Estimates, from a fitted model

# ML-estimated highest phonon frequency [cm⁻¹]
Sr₃Nb₂Al₂S₄O₁₉ = 1125
Ba₂MgRe₄WO₂₀ = 1051
Rb3NaCr2O8 = 943
Fe₂Se₅P₂S = 550
Ir₀.₈Pd₀.₂O₂ (iridium palladium oxide) = 766
Li4Cu0.3Ni0.7TeO6 = 717
Zn2AsCl = 280
IrSbTe = 224
Cs3Ge2I9 = 195
NiN(SO₄)₂ = 1645
MnAg(SO4)2 = 1258
KHg₂Br₃ (potassium mercury bromide) = 209
orthorhombic SmFeSe₃ (samarium iron selenide) (Pnma, #62) = 241
CsLiP₂S₆ = 635
NaSeGeAs = 296
Mn₂Nb₆Zn₃Mo₂O₂₆ = 897
NiIr₂Se₄ (nickel iridium selenide) = 257
Li2Ge(WO4)2 = 926
Gd₂MnCuO₆ (gadolinium manganese copper oxide) = 640
PRb (P212121) = 422
YAgPtS₄ (yttrium silver platinum sulfide) = 377
NaNdTi2O6 = 841
cubic Cd₀.₉Mn₀.₁O (cadmium manganese oxide) (Fm3̄m, #225) = 428
monoclinic Si₀.₁₅Ge₀.₈₅S₂ (P2₁/c, #14) = 546